These calculated values have been blurred a little, so none is exact

Calculations on a nearest-neighbor pair of an oxygen atom occupying a carbon site and boron at a carbon site in 4H-SiC with approximate HSE06 yield a +1/0 ionization level above the VBM of 2.86 eV. With approximate HSE06, we obtain for the Nb_Zr substitutional defect with substitutional Ge on the Zr site as its nearest neighbour in monoclinic ZrO2 (space group P21/c) a binding energy (positive if they attract) (Ge_Zr(-2) + Nb_Zr(0) → Ge_Zr–Nb_Zr(-2)) of 0.11 eV. With approximate HSE06, we obtain for a complex of one Cu atom in an interstitial position and Al at a site normally held by Hf at nearest-neighbour separation in monoclinic HfO2 a +2/+1 thermodynamic level (from VBM) of 1.2 eV. With approximate HSE06, we obtain for the F_O-H_i complex in Hf0.5Zr0.5O2 in hafnia's polar orthorhombic form, with Hf and Zr in alternate (001) planes an energy released by the reaction F_O(-1) + H_i(-1) → F_O–H_i(-2) of 0.61 eV. With approximate HSE06, we obtain for the V_Al-H_i complex in alpha-Al2O3 a (-1/-2) level measured from the valence band maximum of 1.17 eV. With approximate HSE06, we obtain for Si on Hf's site next to a vacancy of Hf in hafnon, HfSiO4 (remark: the host may rearrange around Si_Hf–v_Hf(+3); the host may rearrange around v_Hf(+2)) an association energy for Si_Hf(+1) + v_Hf(+2) → Si_Hf–v_Hf(+3) of 1.51 eV. Calculations on P replacing a C atom paired with S replacing a C atom in C (space group Fd-3m) with approximate HSE06 yield a transition level for +1/-1 relative to the VBM of 3.63 eV. Calculations on one Ca atom in place of a host Al atom next to the S-on-N substitution in wurtzite AlN (space group P63mc) with approximate HSE06 yield a complex binding energy for total charge +1 of 0.27 eV. Calculations on vacancy-mediated tin diffusion in Si (space group Fd-3m) (diamond-cubic, on Si's site, paired with a vacancy of Si, charge 0) with approximate r2SCAN (remark: In r2SCAN, at the lowest form, the triplet lies only +0.04 eV from the closed shell before it relaxes, and it has a path only in the smaller cell) yield a hopping barrier for long-range diffusion (in all three dimensions) of 2.08 eV. Calculations on Ge vacancy in alpha-quartz GeO2 with approximate HSE06 (remark: v_Ge can rearrange into a lower defect) yield a charge transition level (0/-2) below the conduction band minimum of 1.82 eV. Calculations on a complex of O occupying one P site and one O atom in place of a host P atom at nearest-neighbour separation in zinc-blende InP (space group F-43m) with approximate HSE06 yield a pair binding energy at total charge +2 of 0.19 eV. Calculations on the 1NN complex of the V_B defect with O substituting for N in hexagonal BN with approximate HSE06 (remark: v_B can rearrange into a lower defect) yield a binding energy (positive if they attract) (O_N(+1) + v_B(-1) → O_N–v_B(0)) of 3.08 eV. With approximate HSE06, we obtain for a complex of a C atom occupying a N site and a P_Si substitution in Si2N2O (space group Cmc21) a (0/-2) level measured from the valence band maximum of 5.45 eV. Calculations on a complex of an Al_Zn substitution and a vacant oxygen site in InGaZnO4 (space group P2/m) (an ordered alloy) with approximate HSE06 yield a neutral complex dissociation energy of -0.06 eV. Calculations on the Hf-on-Si substitution in the first coordination shell of the Si vacancy in α-quartz SiO2 with approximate HSE06 (remark: the host may rearrange around Hf_Si–v_Si(-1); Hf_Si–v_Si(-4) can rearrange into a lower defect; Hf_Si–v_Si(-4) has rearranged away from the named sites; Hf_Si–v_Si(-4) may not be converged; Hf_Si–v_Si can rearrange into a lower defect) yield an energy of the -1/-4 transition below the conduction band bottom of 1.94 eV. With approximate HSE06, we obtain for nitrogen on the oxygen site beside a F_O substitution in rutile SnO2 (space group P42/mnm) (remark: F_O–N_O(+6) can rearrange into a lower defect; F_O–N_O(+6) may not be converged; F_O–N_O(+5) may not be converged; the host may rearrange around F_O–N_O(+5); the host may rearrange around F_O–N_O(+6)) a +6/+5 transition level relative to the CBM (downward) of 2.44 eV. With approximate HSE06, we obtain for Na on interstitial sites [+1] in zircon, ZrSiO4 a long-range migration barrier (along [0 0 1]) of 0.15 eV. Calculations on N on As's site next to Sn on Ga's site in zinc-blende GaAs (space group F-43m) with approximate HSE06 yield a binding energy when E_F lies at mid-gap of 0.11 eV. With approximate HSE06, we obtain for tin migration by the interstitial mechanism in SrTiO3 (space group I4/mcm) (tetragonal, charge +4) a diffusion barrier (in all three dimensions) of 1.86 eV. Calculations on an In_Sn substitution next to substitutional K on the Sn sublattice in litharge-type SnO with approximate HSE06 yield a binding energy, neutral complex from neutral partners of 0.42 eV. Calculations on substitutional S on the N sublattice next to interstitial N in wurtzite GaN with approximate HSE06 (remark: S_N–N_i(+4) has rearranged away from the named sites; S_N–N_i(+4) may not be converged; the host may rearrange around S_N–N_i(+2)) yield a position of the +4/+2 level above the VBM of 0.21 eV. Calculations on N on S's site next to W on Mo's site in 2H-MoS2 with approximate HSE06 yield a binding energy (positive if they attract) (N_S(0) + W_Mo(0) → N_S–W_Mo(0)) of -0.17 eV. With approximate HSE06, we obtain for S on O's site next to interstitial O in beta-Ga2O3 (space group C2/m) a ε(0/-2) above the valence band maximum of 4.19 eV. Calculations on Co in interstitial configuration, q = 0 in GaP (zinc-blende, unpaired electrons: 1) with approximate r2SCAN (remark: The search reached its limit of time before it had tried every likely hop, so a lower path is likelier than usual) yield a long-range migration barrier (in all three dimensions) of 0.33 eV. With approximate HSE06, we obtain for a complex of interstitial oxygen and interstitial oxygen in β-Si3N4 (remark: O_i–O_i can rearrange into a lower defect) a binding energy (positive if they attract) (Fermi level at the valence band's top) of 1.01 eV. Calculations on the C_As-C_As pair in zinc-blende BAs with approximate HSE06 yield a binding energy (attraction positive) for C_As(-1) + C_As(-1) → C_As–C_As(-2) of -0.56 eV. Calculations on interstitial Ga diffusion in YOF (space group R-3m) (rhombohedral, charge +1) with approximate HSE06 yield a kinetic barrier to long-range diffusion (within the (0 0 1) plane) of 1.77 eV. With approximate r2SCAN, we obtain for Sn interstitial in the +4 charge state in hexagonal La2O3 an energy barrier for diffusion (excluding formation) (within the (0 0 1) plane) of 1.75 eV. With approximate HSE06, we obtain for Nb on W's site next to a vacancy of Se in bulk 2H-WSe2 a binding energy with the Fermi level at the valence band's top of -0.2 eV.